Machine-learning estimates, not calculations

- monoclinic ZrO2 [P21/c], In on Zr's site next to interstitial Cr: ML-estimated HSE06 binding energy of the complex (In_{Zr}⁻ + Crᵢ²⁺ → (In_{Zr}–Crᵢ)⁺, isolated defects minus complex) 0.77 eV
- Si [Fd3̄m], Ba–vacancy pair moving on the Si sublattice, diamond-cubic, q=-4: ML-estimated r²SCAN migration barrier 2.78 eV
- baddeleyite-type HfO₂, N-N pair (Nᵢ–Nᵢ): ML-predicted HSE06 (remark: shallow levels aren't counted) (6-/4-) defect level above the top of the valence band 4.27 eV
- wurtzite AlN [P6₃mc], Ni-Ca pair (NiAl–CaAl): ML-HSE06 binding energy of the complex (Ca_{Al}⁺ + Ni_{Al}⁰ → (Ca_{Al}–Ni_{Al})⁺, isolated defects minus complex) 0.63 eV